Rough figures, taken from calculations and perturbed at random

At the approximate HSE06 level, the N vacancy directly beside Ca on the Ga sublattice in wurtzite GaN shows a (+2/+1) level measured from the valence band maximum of 0.73 eV.
At the approximate HSE06 level, C on the N site next to a vacant B site in zinc-blende BN (remark: C_N–v_B(-3) may not be converged; C_N–v_B can rearrange into a lower defect) shows a E(-2/-3) − E_VBM of 4.19 eV.